Machine-learning estimates, not calculations

zirconium monotelluride (10-10) (P-6m2) on Y3TaO7(010) (C222_1) by ML-r2SCAN+rVV10 (remark: this method failed a lab check: work of separation) => work of separation (WoS) 0.91 J/m2
Co(0001) on IrO2(110) (rutile structure) by ML-r2SCAN+rVV10 (remark: this method has passed no lab check, and failed one on pairs that react) => interfacial cleavage energy 2.96 J/m2
LiGa(111) (Fd-3m) on copper(I) iodide (111)B (F-43m) by ML-r2SCAN+rVV10 (remark: this method failed a lab check: work of separation) => work of separation (WoS) 0.79 J/m2
P63/mmc V2AlC(0001) on P-3m1 Sm2O2S(0001) by ML-r2SCAN+rVV10 (remark: this method failed a lab check: work of separation) => work of separation (WoS) 2.5 J/m2
dimolybdenum nitride (001) (I4_1/amd) on Ba2Nb5O9(001) (P4/mmm) by ML-r2SCAN+rVV10 => work of separation (WoS) 3 J/m2
P-3m1 CaMg2N2(10-11) on I41/a SrZnF4(101) by ML-r2SCAN+rVV10 => work of separation (WoS) 1.57 J/m2
Nb3Si2(100) (P4/mbm) on molybdenum(100) (Im-3m) by ML-r2SCAN+rVV10 => work of separation (WoS) 5 J/m2
Pm-3n W(100) on R-3c InF3(10-14) by ML-r2SCAN+rVV10 (remark: this method failed a lab check: work of separation) => work of separation (WoS) 2.39 J/m2
Ti3AlN(111) (Pm-3m) on tantalum dioxide (100) (P4_2/mnm) by ML-r2SCAN+rVV10 => work of separation (WoS) 3.66 J/m2
HfIr3(110) (Pm-3m) on silver(110) (Fm-3m) by ML-r2SCAN+rVV10 => work of separation (WoS) 3.74 J/m2
I4/mmm HfH2(112) on Fm-3m ErAs(100) by ML-r2SCAN+rVV10 => work of separation (WoS) 1.57 J/m2
gallium(100) (Cmce) on Sr3GaN3(0001) (P6_3/m) by ML-r2SCAN+rVV10 (remark: this method failed a lab check: work of separation) => work of separation (WoS) 1.58 J/m2
aluminum(111) (Fm-3m) on titanium diantimonide (110) (I4/mcm) by ML-r2SCAN+rVV10 => work of separation (WoS) 1.75 J/m2
Pm-3m LaCd(110) on R-3c AlF3(10-14) by ML-r2SCAN+rVV10 (remark: this method failed a lab check: work of separation) => work of separation (WoS) 0.99 J/m2
calcium peroxide (001) (I4/mmm) on germanium dioxide (100) (P4_2/mnm) by ML-r2SCAN+rVV10 => work of separation (WoS) 0.44 J/m2
platinum(001)/C-ended antiperovskite-type Ti3AlC(001) interface by ML-r2SCAN+rVV10 (remark: this method has passed no lab check, and failed one on pairs that react) => interfacial cleavage energy 4.78 J/m2
Pnnm CuSe2(010) on Fm-3m ScSe(100) by ML-r2SCAN+rVV10 => work of separation (WoS) 1.76 J/m2
Hf3Te2(001) (I4/mmm) on scandium dodecaboride (100) (Fm-3m) by ML-r2SCAN+rVV10 => work of separation (WoS) 0.55 J/m2
titanium diboride (0001) (P6/mmm) on YPt3(111) (Pm-3m) by ML-r2SCAN+rVV10 => work of separation (WoS) 5.59 J/m2
ThGe(100) (Fm-3m) on PtCoO2(01-12) (R-3m) by ML-r2SCAN+rVV10 => work of separation (WoS) 2.43 J/m2
Hf5Te4(110) (I4/m) on titanium diantimonide (110) (I4/mcm) by ML-r2SCAN+rVV10 => work of separation (WoS) 1.15 J/m2
nickel monoaluminide (110) (Pm-3m) on cobalt(10-11) (P6_3/mmc) by ML-r2SCAN+rVV10 => work of separation (WoS) 3.74 J/m2
trimolybdenum silicide (110) (Pm-3n) on copper indium sulfide (101) (I-42d) by ML-r2SCAN+rVV10 (remark: this method failed a lab check: work of separation) => work of separation (WoS) 3 J/m2
Pm-3m TaIr3(111) on P63/mmc WS2(0001) by ML-r2SCAN+rVV10 (remark: this method failed a lab check: work of separation) => work of separation (WoS) 1.3 J/m2
platinum manganese (001) (P4/mmm) on indium phosphide (100) (F-43m) by ML-r2SCAN+rVV10 (remark: this method failed a lab check: work of separation) => work of separation (WoS) 2.43 J/m2
yttrium dititanate (100) (Fd-3m) on boron(01-12) (R-3m) by ML-r2SCAN+rVV10 => work of separation (WoS) 1.86 J/m2
YPd3(110) (Pm-3m) on zinc gallium telluride (100) (I-4) by ML-r2SCAN+rVV10 (remark: this method failed a lab check: work of separation) => work of separation (WoS) 1.8 J/m2
chromium(100) (Im-3m) on molybdenum ditelluride (0001) (P6_3/mmc) by ML-r2SCAN+rVV10 (remark: this method failed a lab check: work of separation) => work of separation (WoS) 1.1 J/m2
zirconium(10-10) (P6_3/mmc) on YCu5(10-10) (P6/mmm) by ML-r2SCAN+rVV10 => work of separation (WoS) 3.57 J/m2
titanium(10-10) (P6_3/mmc) on silicon diselenide (100) (Ibam) by ML-r2SCAN+rVV10 (remark: this method failed a lab check: work of separation) => work of separation (WoS) 2.49 J/m2
BaAg5(0001) (P6/mmm) on titanium disulfide (0001) (P-3m1) by ML-r2SCAN+rVV10 (remark: this method failed a lab check: work of separation) => work of separation (WoS) 1.51 J/m2
strontium orthotitanate (001) (I4/mmm) on cadmium selenide (100) (F-43m) by ML-r2SCAN+rVV10 => work of separation (WoS) 0.64 J/m2